# Neural-network predictions for possibly hypothetical materials (not first-principles results)

## SnWO₄ (010) covered by InGaSb₂ (100) [zincblende (110)]
ML-r2SCAN+rVV10 with HSE06 band edges results
valence offset (film less substrate): 1.26 eV

## MgZn₂S₄ (magnesium zinc sulfide) in Fd3̄m, (100) surface plane
ML-r2SCAN results
surface energy: 0.29 J/m2

## C₁₅H₁₃N₃O₂ in P1̄
ML-r2SCAN+rVV10 results
hole mass: 8.8 m_e

## BaCuAgSb₂ (barium copper silver antimonide) in I4̄m2, (001) surface plane
ML-r2SCAN+rVV10 results
surface energy: 0.66 J/m2